ML-r2SCAN+rVV10 gives iridium(111) on top of scheelite-type strontium molybdate (001) (remark: this method failed a lab check) a work of interfacial separation per unit area of 0.78 J/m^2.
ML-r2SCAN predicts that Y$_{6}$SO$_{12}$ (space group R$\bar{3}$) has a formation energy per atom of -3.38 eV atom⁻¹.
ML-r2SCAN gives Sc at infinite dilution in platinum a solution energy relative to the elemental solute of -4.37 eV.
ML-r2SCAN gives MgTeO3·6H2O (space group R3) (remark: without LO-TO splitting) a highest phonon wavenumber at q = 0 (without LO–TO splitting) of 3471 cm^-1.
ML-r2SCAN with HSE06 band edges gives a hydrogen interstitial in Ta$_{2}$FePtSn$_{2}$ (space group I$\bar{4}$2d) (at the defect's most favorable μ limit) (remark: further charges may be stable) a defect formation energy at mid-gap of 1.11 eV.
ML-HSE06 with spin–orbit coupling gives In0.8125Ga0.1875As/In0.6875Al0.25Ga0.0625As on In0.5Al0.5As(001) (remark: this method failed a lab check) an electron barrier from the first layer into the second layer of 0.32 eV.
ML-r2SCAN+rVV10 with HSE06 band edges gives defect chalcopyrite zinc aluminum telluride (100) deposited on orthorhombic molybdenum trioxide (100) a hole barrier from the film into the substrate of 2.44 eV.
ML-r2SCAN+rVV10 gives a film of orthorhombic La$_{3}$TaO$_{7}$(100) on cubic zinc selenide (100) (remark: this method failed a lab check) an interface separation energy of 1.34 J/m^2.
ML-r2SCAN+rVV10 predicts that SnAg2I6 (space group Fdd2) has a modulus of rigidity of 5.4 GPa.
ML-r2SCAN+rVV10 gives bilayer Cu$_{3}$Te$_{2}$O$_{6}$I$_{2}$ (remark: this method failed a lab check) a separation work of 0.266 J/m^2.
ML-r2SCAN+rVV10 gives 61.1CaO-21B$_{2}$O$_{3}$-6.4Al$_{2}$O$_{3}$-11.5MgO glass (mol%) (remark: a learned potential made the glass) an E$_{form}$ of -3.07 eV atom⁻¹.
ML-r2SCAN gives a Sc$_{4}$AlCoNi$_{3}$Rh$_{3}$(11$\bar{2}$) slab (space group Cm) a DFT-r2SCAN adsorption energy of atomic carbon of 1.53 eV.
an ML model of a dielectric-dependent hybrid with spin–orbit coupling gives the BaHf$_{0.75}$Sn$_{0.25}$O$_{3}$/Ca$_{0.5}$Pb$_{0.5}$SnO$_{3}$ heterojunction (substrate: Ba$_{0.5}$Pb$_{0.5}$HfO$_{3}$(001)) (remark: this method failed a lab check) an electron barrier from the first layer into the second layer of -2.19 eV.
ML-r2SCAN gives a TiGa$_{11}$Tc$_{10}$Ru$_{4}$(01$\bar{1}$2) slab (space group R3m) a surface energy γ of 1.91 J/m^2.
ML-r2SCAN with HSE06's shift predicts that amorphous Si96B4 oxynitride with 91% N (remark: a learned potential made the glass; this method failed a lab check) has a predicted E$_{g}$ (Tauc) of 4.54 eV.
ML-r2SCAN with HSE06 band edges predicts that Si vacancy in Ti2Pt2SnSi (space group Pm) (remark: further charges may be stable) has a transition level ε(0/+) measured from the VBM of 0.37 eV.
ML-r2SCAN with HSE06 band edges gives the MoPt$_{2}$Si$_{3}$/AlGaN$_{2}$(0001) metal-semiconductor junction (remark: this method failed a lab check) an electron injection barrier of 1.47 eV.
ML-HSE06 with spin–orbit coupling gives InAs/GaAs0.75Sb0.25 on InP(001) (remark: this method failed a lab check) an electron barrier from the first layer into the second layer of 0.43 eV.
ML-r2SCAN+rVV10 gives NdGa$_{2}$AlO$_{6}$ (space group Cm) a formation energy per atom of -2.87 eV atom⁻¹.
ML-r2SCAN+rVV10 predicts that the copper(110)/single-layer phosphorene contact has an unrelaxed W$_{sep}$ of 1.67 J/m^2.
ML-r2SCAN gives Zr$_{75}$Ta$_{25}$ glass (remark: a learned potential made the glass) an E$_{form}$ of 0.18 eV atom⁻¹.
ML-r2SCAN gives Ti$_{24}$InSb$_{6}$P (space group Pmmm) a formation energy per atom of -0.46 eV atom⁻¹.
ML-r2SCAN gives LiFe4N4 (space group P-43m) a predicted E$_{g}$ of 0.00 eV.
ML-r2SCAN predicts that Ca$_{4}$TiO$_{6}$ (space group R$\bar{3}$c) has a bulk modulus of 115 GPa.